CuPd(110) bonded to FeB-type ZrSi(210)
functional: ML-r2SCAN+rVV10
remark: this method failed a lab check
interface separation energy: 3.56 J/m2

CuZn(110) bonded to rock salt-type LiF(001)
functional: ML-r2SCAN+rVV10
remark: this method failed a lab check
interface separation energy: 0.31 J/m2

NiAl(110) bonded to zircon-type ZrSiO4(100)
functional: ML-r2SCAN+rVV10
remark: this method failed a lab check
interface separation energy: 0.86 J/m2

La(111) on Mg-ended MgB2(0001) (aluminium diboride structure)
functional: ML-r2SCAN+rVV10
remark: this method failed a lab check
interface separation energy: 2.01 J/m2

Hf(0001) on NbC(001) (rock salt structure)
functional: ML-r2SCAN+rVV10
remark: this method failed a lab check
interface separation energy: 3.67 J/m2

Au(001) bonded to Sc-ended aluminium diboride-type ScB2(0001)
functional: ML-r2SCAN+rVV10
remark: this method failed a lab check
interface separation energy: 4.05 J/m2

V(110) bonded to CuAl2-type W2B(101)
functional: ML-r2SCAN+rVV10
remark: this method failed a lab check
interface separation energy: 5.64 J/m2

Ba(110) bonded to baryte-type BaSO4(001)
functional: ML-r2SCAN+rVV10
remark: this method failed a lab check
interface separation energy: 0.55 J/m2

Al3Sc(111) bonded to FeB-type HfSi(210)
functional: ML-r2SCAN+rVV10
remark: this method failed a lab check
interface separation energy: 2.47 J/m2

Zr(0001) bonded to TaN(10−11) (ε-TaN type)
functional: ML-r2SCAN+rVV10
remark: this method failed a lab check
interface separation energy: 4.18 J/m2

Sn(100) bonded to B-ended aluminium diboride-type MgB2(0001)
functional: ML-r2SCAN+rVV10
remark: this method failed a lab check
interface separation energy: 2.17 J/m2

NiAl(110) on TiAl-ended Ti3AlN(111) (antiperovskite structure)
functional: ML-r2SCAN+rVV10
remark: this method failed a lab check
interface separation energy: 4.02 J/m2

Fe(110) on ScPO4(100) (zircon structure)
functional: ML-r2SCAN+rVV10
remark: this method failed a lab check
interface separation energy: 0.97 J/m2

Ir(111) bonded to La-ended X1 oxyorthosilicate-type La2SiO5(010)
functional: ML-r2SCAN+rVV10
remark: this method failed a lab check
interface separation energy: 1.10 J/m2

Pd(001) bonded to K-ended cubic perovskite-type KMgF3(001)
functional: ML-r2SCAN+rVV10
remark: this method failed a lab check
interface separation energy: 0.43 J/m2

Cd(0001) bonded to Zr-ended orthorhombic perovskite-type SrZrO3(101)
functional: ML-r2SCAN+rVV10
remark: this method failed a lab check
interface separation energy: 0.69 J/m2

Cu(111) bonded to MgB-ended aluminium diboride-type MgB2(10−14)
functional: ML-r2SCAN+rVV10
remark: this method failed a lab check
interface separation energy: 2.57 J/m2

Cu(001) bonded to rock salt-type VN(001)
functional: ML-r2SCAN+rVV10
remark: this method failed a lab check
interface separation energy: 1.88 J/m2

Sb(0001) bonded to Sr-ended orthorhombic perovskite-type SrHfO3(101)
functional: ML-r2SCAN+rVV10
remark: this method failed a lab check
interface separation energy: 0.37 J/m2

Au(001) on MgSiN2(010) (β-NaFeO2 structure)
functional: ML-r2SCAN+rVV10
remark: this method failed a lab check
interface separation energy: 1.21 J/m2

RuAl(110) bonded to trigonal boria-type B2O3(01−11)
functional: ML-r2SCAN+rVV10
remark: this method failed a lab check
interface separation energy: 0.45 J/m2

CuAu(101) bonded to N-ended antiperovskite-type Ti3AlN(001)
functional: ML-r2SCAN+rVV10
remark: this method failed a lab check
interface separation energy: 2.64 J/m2

CuAu(101) bonded to Ta-ended 211 MAX-type Ta2AlC(0001)
functional: ML-r2SCAN+rVV10
remark: this method failed a lab check
interface separation energy: 4.20 J/m2

Ru(0001) bonded to TaN-ended ε-Fe2N-type Ta2N(11−21)
functional: ML-r2SCAN+rVV10
remark: this method failed a lab check
interface separation energy: 4.96 J/m2